Properties predicted by machine learning.

Within ML-r2SCAN+rVV10 with HSE06 band edges, a film of hexagonal CdSe(11-20) on CoF2(100) is found to have a valence offset (film less substrate) of 1.2 eV.
Within ML-r2SCAN+rVV10 with HSE06 band edges, I-42d CuGaSe2(110) on Fd-3m Si(100), fit 2 is found to have a valence offset (film less substrate) of -0.3 eV.
a film of KF(100) on CdTe(100), lattice match 2 was studied in ML-r2SCAN+rVV10 with HSE06 band edges, where its valence offset (film less substrate) equals -4.2 eV.
Fm-3m KCl(100) on F-43m CuI(110) was studied in ML-r2SCAN+rVV10 with HSE06 band edges, where its valence offset (film less substrate) equals -2.7 eV.